According to ML-PBEsol+U, orthorhombic IrNaF7 (space group #62) (remark: without LO-TO splitting) has a highest phonon wavenumber at q = 0 (without LO–TO splitting) of 708 cm^-1.

According to ML-r2SCAN, trigonal Ta2Ba4O9 (space group #165) (remark: without LO-TO splitting) has a highest phonon wavenumber at q = 0 (without LO–TO splitting) of 763 cm^-1.

At the ML-PBE0 level, monoclinic V2GaK3O8 (space group #5) (remark: without LO-TO splitting) shows a highest phonon wavenumber at q = 0 (without LO–TO splitting) of 977 cm^-1.

According to ML-r2SCAN, hexagonal Cu4Co3Hf3Y (space group #191) (remark: without LO-TO splitting) has a highest phonon wavenumber at q = 0 (without LO–TO splitting) of 270 cm^-1.